{"formula": "Pb2O3", "sg": "R-3", "case": "O-site P (P_O)", "xc": "ML-r2SCAN+rVV10 with HSE06 band edges", "remark": "further charges may be stable", "(0/−) defect level above the top of the valence band [eV]": 1.48}
{"formula": "YAl3B4O12", "sg": "R32", "case": "Y-site Mg (Mg_Y)", "xc": "ML-DD-RSH-CAM", "remark": "further charges may be stable", "(0/−) defect level above the top of the valence band [eV]": 2.12}
{"formula": "Mg2BrCl3", "sg": "R-3m", "case": "Se on Br's site", "xc": "ML-hybrid DFT (HSE06)", "remark": "further charges may be stable", "(0/−) defect level above the top of the valence band [eV]": 2.58}
{"formula": "ordered AgInTe0.5Se1.5", "sg": "C2", "case": "In-site Mg (Mg_In)", "xc": "ML-r2SCAN+rVV10 with HSE06 band edges", "remark": "further charges may be stable", "(0/−) defect level above the top of the valence band [eV]": 0.02}
{"formula": "HfS2", "sg": "R-3m", "case": "Fe on Hf's site", "xc": "ML-hybrid DFT (HSE06)", "remark": "further charges may be stable", "(0/−) defect level above the top of the valence band [eV]": 0.28}
{"formula": "Al2SiO5", "sg": "P-1", "case": "Zn on Al's site", "xc": "ML-hybrid DFT (HSE06)", "remark": "further charges may be stable", "(0/−) defect level above the top of the valence band [eV]": 1.04}
{"formula": "GeAsS", "sg": "Pnna", "case": "S-site P (P_S)", "xc": "ML-r2SCAN+rVV10 with HSE06 band edges", "remark": "further charges may be stable", "(0/−) defect level above the top of the valence band [eV]": 1.26}
{"formula": "Al2GeSe", "sg": "I-42d", "case": "Ge-site B (B_Ge)", "xc": "ML-r2SCAN with HSE06 band edges", "remark": "further charges may be stable", "(0/−) defect level above the top of the valence band [eV]": 0.10}
{"formula": "ZnBa2Sb2", "sg": "Ibam", "case": "Ba-site Cs (Cs_Ba)", "xc": "ML-r2SCAN+rVV10 with HSE06 band edges", "remark": "further charges may be stable", "(0/−) defect level above the top of the valence band [eV]": 0.02}
{"formula": "MgBaO2", "sg": "Cmcm", "case": "Mg-site Li (Li_Mg)", "xc": "ML-hybrid DFT (HSE06)", "remark": "further charges may be stable", "(0/−) defect level above the top of the valence band [eV]": 0.70}
{"formula": "WS2", "sg": "P63/mmc", "case": "Sn on S's site", "xc": "ML-DD-RSH-CAM", "remark": "further charges may be stable", "(0/−) defect level above the top of the valence band [eV]": 0.64}
{"formula": "Al5As3S3", "sg": "Pmm2", "case": "As-site N (N_As)", "xc": "ML-r2SCAN with HSE06 band edges", "remark": "further charges may be stable", "(0/−) defect level above the top of the valence band [eV]": 2.21}
{"formula": "In4SnO7", "sg": "Pmn21", "case": "In on Sn's site", "xc": "ML-hybrid DFT (HSE06)", "remark": "further charges may be stable", "(0/−) defect level above the top of the valence band [eV]": 1.67}
{"formula": "MgPdTeO6", "sg": "P-31c", "case": "Pd vacancy", "xc": "ML-hybrid DFT (HSE06)", "remark": "further charges may be stable", "(0/−) defect level above the top of the valence band [eV]": 2.01}
{"formula": "WMoS2Se2", "sg": "P-6m2", "case": "Se vacancy", "xc": "ML-r2SCAN+rVV10 with HSE06 band edges", "remark": "further charges may be stable", "(0/−) defect level above the top of the valence band [eV]": 1.10}
{"formula": "Zn2MoO7Te", "sg": "P2_1", "case": "Zn-site Ga (Ga_Zn)", "xc": "ML-hybrid DFT (HSE06)", "remark": "further charges may be stable", "(0/−) defect level above the top of the valence band [eV]": 4.32}